Provenance: each value below was estimated by a machine-learned model emulating the named method, and none was calculated or measured. Some random noise has been added.

For the segregation energy (best interface site versus semiconductor bulk, negative values favour pile-up) of Ga substituting for Si at the junction of Hf (hcp) and Si(110) (remark: an idealized interface), ML-r2SCAN yields -1.1 eV.
According to ML-r2SCAN, the segregation energy for one Cr atom in an interstitial position at the interface of Si(100) with an overlayer of PtGe (remark: an idealized interface) equals -1.5 eV.
Modelling substitutional C at the boundary between Si(100) and a film of YIr (remark: an idealized interface) with ML-r2SCAN, one finds that the interface segregation energy is -0.4 eV.
For VC(110) (rock salt structure) coated with In(101), with an amount of C equivalent to 0.94 ML at the boundary (remark: this method has passed no lab check, and failed one on pairs that react), the ML-r²SCAN+rVV10 relaxed separation work is about 0.76 J/m^2.
The incremental interstitial binding energy for a vacant site bordered by three P in substitutional positions in diamond cubic Si (Fd-3m) after capturing interstitial vanadium (remark: all defects neutral), according to ML-HSE06, is about 2.8 eV.
Density functional theory with ML-HSE06 puts the binding energy of the complex for neutral defects (positive if bound) for the (Tiᵢ + Mn_Si) complex in diamond cubic Si (No. 227) at about 2.7 eV.
Based on ML-HSE06, the binding energy (positive if they attract) (between neutral defects) for the Zn–Ru complex (Zn(Ca)–Ru(i)) in cubic CaF2 is estimated at 2.49 eV.
Here the segregation energy (dopant energy at the best interface site minus that inside the semiconductor) for P occupying one Si site at the boundary between Si(111) and a film of IrGe (remark: an idealized interface) is given by ML-r2SCAN as -0.4 eV.
Method: ML-r2SCAN; property: separation energy per unit area (after relaxation, impurity kept on the side that minimizes the energy); structure: a layer of Ni(001) on a substrate of PtCoO₂(01-12) (delafossite structure) with C impurities at 1.4e15 cm⁻² sandwiched between them (remark: not checked against measurements); value: 0.68 J/m^2.
Modelling the As2V complex in diamond cubic silicon (Fd-3m) (remark: all defects neutral) with ML-HSE06, one finds that the overall binding energy is 3.65 eV.
For a vacancy decorated with one C and three S on adjacent substitutional sites in elemental silicon-I, the ML-HSE06 cluster binding energy (isolated neutral vacancy and dopants minus the neutral cluster) is 9.5 eV.
